| formula | space group | method | remark | result |
|---|---|---|---|---|
| Cd1 Na2 P2 Rb2 | R-3m | ML-DFT-HSE06 | - | electronic dielectric constant 4.73 |
| W(110)–tugarinovite-type MoO₂(010) interface | - | ML-r2SCAN+rVV10 | this method failed a lab check | ideal work of separation 3.19 J m⁻² |
| Mg(0001)–B-terminated aluminium diboride-type HfB₂(0001) interface | - | ML-r2SCAN+rVV10 | this method failed a lab check | ideal work of separation 3.74 J m⁻² |
| PbMo on a HfO₂ substrate | - | ML-DFT-r2SCAN | a learned potential made the glass; this method failed a lab check | effective work function 4.15 eV |
| SiC₂N₄(110) [Pn-3m] deposited on CaSnO₃(01-12) [R-3] | - | ML-r2SCAN+rVV10 | this method failed a lab check | ideal work of separation 0.67 J m⁻² |
| Al11 Mn1 Y1 | C2/m | ML-DFT-r2SCAN | - | estimated energy gap 0.00 eV |
| Ta₃Os on a HfSiO₄ substrate, with 7 O/nm² at the interface | - | ML-DFT-r2SCAN | a learned potential made the glass; this method failed a lab check | effective work function 4.47 eV |
| Be(0001)–B-terminated aluminium diboride-type ScB₂(11−21) interface | - | ML-r2SCAN+rVV10 | this method failed a lab check | ideal work of separation 3.46 J m⁻² |